tetragonal La2AlH2 in I4/mmm, No. 139, neutral La monovacancy (V_La), La-rich / ML-r2SCAN / defect formation energy: 2.86 eV
tetragonal AgZn2InTe4 in I-42m, No. 121, neutral Zn monovacancy (V_Zn), Zn-rich / ML-r2SCAN+rVV10 / defect formation energy: 2.10 eV
monoclinic Pm2Ti2O7 in P2_1, No. 4, neutral O monovacancy (V_O), O-rich / ML-r2SCAN / defect formation energy: 5.71 eV
monoclinic Sc4Pt3Si in Pm, No. 6, neutral Sc monovacancy (V_Sc), Sc-rich / ML-r2SCAN / defect formation energy: 3.02 eV
CaMg6Al6Ti2O20 in R-3, neutral O vacancy, O-rich / ML-r2SCAN+U / defect formation energy: 6.63 eV
trigonal Tl3BiCd2O6 in P-3m1, No. 164, neutral Cd monovacancy (V_Cd), Cd-rich / ML-r2SCAN / defect formation energy: 3.40 eV
orthorhombic Y2Mn3Si5 in Ibam, No. 72, neutral Y monovacancy (V_Y), Y-rich / ML-r2SCAN / defect formation energy: 3.93 eV
Mn3NiPt4 in Cmmm, neutral Pt vacancy, Pt-rich / ML-r2SCAN / defect formation energy: 2.30 eV